Rough figures, taken from calculations and perturbed at random

approximate HSE06 run on hexagonal GaN, Ge on Ga's site next to Sc on Ga's site finished: binding energy (positive if they attract) (Ge_Ga(+1) + Sc_Ga(0) → Ge_Ga–Sc_Ga(+1)) = 0.21 eV
approximate HSE06 run on bulk 2H-WSe2, extra, interstitial hydrogen atom beside a chlorine atom occupying a selenium site finished: complex binding energy with E_F at the valence band's top = -0.37 eV